Estimates from a network trained on simulations for possibly hypothetical materials (not first-principles results).

When La migration by the interstitial mechanism in La2Si2O7 (space group P21/c) (charge: 3, path: the easiest) is calculated with ML-r2SCAN on a learned potential's paths, the activation energy for migration is 1.96 eV.
When O migration by the interstitial mechanism in AsO2 (space group Pna21) (path: the easiest) is calculated with ML-r2SCAN on a learned potential's paths, the activation energy for migration is 0.69 eV.
We ran ML-r2SCAN on a learned potential's paths on O migration by the vacancy mechanism in InTaO4 (space group C2/c) (charge: -2, path: the easiest) and found that its activation energy for migration is 0.83 eV.
When Y migration by the vacancy mechanism in Y5Si3 (space group P63/mcm) (path: the easiest) is calculated with ML-r2SCAN on a learned potential's paths, the activation energy for migration is 1.09 eV.